Estimates, from a fitted model

Columns: ML-estimated E_g [eV]; ML-estimated thermal conductivity [W/(m K)]; ML-estimated characteristic Debye temperature [K]; ML-estimated formation enthalpy [eV/atom]; ML-estimated linear thermal expansion coefficient [10⁻⁶/K]
barium lanthanum silver selenide (BaLaAgSe3): 2.3 0.9 205 -1.80 14
CsNdSe1.66S0.34 (P63/mmc): 2.9 1.1 204 -2.02 16
Fe2BiBO6: 2.1 4.1 398 -1.83 7.9
RbScBr4: 3.8 0.79 139 -2.01 29
SiNF: 6.9 21 644 -2.20 9
Pm2EuInNi9O15: 2.0 3.7 445 -1.96 10
Rb2SCl6 (Fm-3m): 2.6 0.8 178 -1.18 40
Pr2Sb2SeI2O4: 2.1 1.1 214 -2.10 16
Rb2.7Na0.3Sb5O14: 3.3 2.9 384 -1.78 9
magnesium zirconium titanium oxide (MgZr0.09Ti0.91O3): 3.9 4.5 686 -3.27 10
NaSc(SO4)2: 6.0 3.1 437 -2.25 13
Te0.9Cu0.1O2: 2.5 2.0 273 -1.11 14
cesium europium cadmium sulfide (CsEuCdS3): 2.2 1.3 178 -1.56 17
Ge2Si0.95Sn0.05As3: 1.0 5.3 267 -0.10 12
barium scandium selenide (BaSc2Se4): 1.7 1.5 260 -2.07 13
aluminum gallium mercury selenide (Al0.95Ga1.05HgSe4): 2.2 1.1 212 -0.72 9
Ge0.66Sn0.34Te (Fm-3m): 0.35 1.6 213 -0.23 17
CaAs0.01P0.99H5O6: 7.1 1.2 449 -1.89 19
cesium hafnium molybdenum oxide (CsHf0.4Mo1.6O6): 3.4 1.5 241 -2.36 17
potassium strontium niobium oxide (KSr2Nb3O10): 3.4 1.9 436 -3.05 11
terbium iron scandium oxide (TbFe0.2Sc0.8O3): 2.9 2.7 501 -3.67 9
Zr0.25Ru0.75TiCuO5: 1.3 2.5 491 -2.09 8
sodium samarium telluride (NaSmTe2): 2.0 1.6 188 -1.51 19
Ga4GeS7 (Pc): 3.3 1.6 295 -0.84 9